{"compound": "Al2O3 (01-12) [R-3c] on top of GeO2 (110) [P4_2/mnm]", "method": "ML-r²SCAN+rVV10", "remark": "this method failed a lab check", "work of separation per unit area [J/m2]": 1.2}
{"compound": "I4/mcm Ni2B(110) on P6/mmm SrPd5(10-10)", "method": "ML-r²SCAN+rVV10", "remark": "this method failed a lab check", "work of separation per unit area [J/m2]": 4.1}
{"compound": "Nb3B4 (001) [Immm] on top of CoSi2 (111) [Fm-3m]", "method": "ML-r²SCAN+rVV10", "remark": "this method failed a lab check", "work of separation per unit area [J/m2]": 4.1}
{"compound": "Pm-3m TbZn(110) on Fm-3m La(100)", "method": "ML-r²SCAN+rVV10", "remark": "this method failed a lab check", "work of separation per unit area [J/m2]": 1.8}
{"compound": "R-3c GaF3(10-14) on P42/mnm MnF2(100)", "method": "ML-r²SCAN+rVV10", "remark": "this method failed a lab check", "work of separation per unit area [J/m2]": 1.4}
{"compound": "WN (0001) [P-6m2] on top of YNbO4 (010) [C2/c]", "method": "ML-r²SCAN+rVV10", "remark": "this method failed a lab check", "work of separation per unit area [J/m2]": 2.2}
{"compound": "SrO (100) [Fm-3m] on top of TiGa3 (101) [I4/mmm], coincidence cell 3", "method": "ML-r²SCAN+rVV10", "remark": "this method failed a lab check", "work of separation per unit area [J/m2]": 1.2}
{"compound": "SnSe2 (0001) [P-3m1] on top of Fe3Al (100) [Fm-3m]", "method": "ML-r²SCAN+rVV10", "remark": "this method failed a lab check", "work of separation per unit area [J/m2]": 2.6}
{"compound": "NaF (100) [Fm-3m] on top of Sr4As2O (110) [I4/mmm]", "method": "ML-r²SCAN+rVV10", "remark": "this method failed a lab check", "work of separation per unit area [J/m2]": 0.4}
{"compound": "CaMg2N2 (0001) [P-3m1] on top of Si (100) [Fd-3m]", "method": "ML-r²SCAN+rVV10", "remark": "this method failed a lab check", "work of separation per unit area [J/m2]": 1.5}
{"compound": "Cr2AlC (0001) [P6_3/mmc] on top of PtTe2 (0001) [P-3m1]", "method": "ML-r²SCAN+rVV10", "remark": "this method failed a lab check", "work of separation per unit area [J/m2]": 2.3}
{"compound": "La2O3 (0001) [P-3m1] on top of TeSe (100) [Pnma], coincidence cell 2", "method": "ML-r²SCAN+rVV10", "remark": "this method failed a lab check", "work of separation per unit area [J/m2]": 0.3}
{"compound": "Ti3Ge (101) [I-4] on top of ZrRh3 (111) [Pm-3m]", "method": "ML-r²SCAN+rVV10", "remark": "this method failed a lab check", "work of separation per unit area [J/m2]": 4.5}
{"compound": "P4/mmm BaNb7O9(001) on P3121 IrGe4(10-11)", "method": "ML-r²SCAN+rVV10", "remark": "this method failed a lab check", "work of separation per unit area [J/m2]": 1.3}
{"compound": "Si (110) [Fd-3m] on top of Bi2MoO6 (110) [Pca2_1]", "method": "ML-r²SCAN+rVV10", "remark": "this method failed a lab check", "work of separation per unit area [J/m2]": 1.7}
{"compound": "CaMoO4 (112) [I4_1/a] on top of TiPtGe (110) [F-43m]", "method": "ML-r²SCAN+rVV10", "remark": "this method failed a lab check", "work of separation per unit area [J/m2]": 1.6}